Estimates, from a fitted model

ML-estimated bulk modulus [GPa]:
As7.68Sb0.32S8.1: 12
In3AsSe3: 31
TmP: 100
Fm-3m ZrC0.799Se0.141: 190
Mn0.15Cd0.85Se: 52
TiSeCl: 26
V4InSe8: 79
Fm-3m AsW: 200
Mn0.79Be0.21Te: 36
Si1.9H2Be4Ge0.1O9: 80
Na2Hg3C8N8O8: 19
Ca0.58Mg0.987Fe0.01Mn0.002C2O6.421: 90
P2_12_12_1 Rb4P2O7: 31
Sb2N: 48
HfCoO4: 200
I4/mmm BaMg0.05Cd1.95Ge2: 47
ZrGa12: 70
Rb3Fe7O12: 90
LuPt12: 250
EuNiGe2: 80
Ta2Ni4S9: 38
CoAsCdF: 80
Ta0.5W0.5: 250
CaNiGe2: 80